Calculated results with some random noise added

monoclinic HfO2 [P21/c], Zr on Hf's site next to interstitial F
functional: approximate HSE06
remark: the host may rearrange around Zr_Hf–F_i(0); Zr_Hf–F_i can rearrange into a lower defect; the host may rearrange around F_i(0); F_i can rearrange into a lower defect
association energy ((Zr_Hf–F_i) (q = 0) from Zr_Hf (q = 0) + F_i (q = 0), positive means attraction): 0.42 eV